Neural-network predictions for known or invented materials:

(001)-oriented AcAsS3 surface (Pnma), from the bulk band edges | ML-HSE06 hybrid DFT | ionization energy 5.48 eV